Machine-learning estimates, not calculations

Formula & Symmetry & System & Functional & Binding energy (positive if they attract) (Lu_Hf(-1) + O_i(+2) → Lu_Hf–O_i(+1)) [eV] \\
\hline
polar orthorhombic HfO$_2$ & Pca2$_1$ & Lu substitutional on Hf neighboring interstitial O & surrogate hybrid DFT (HSE06) & 0.72 \\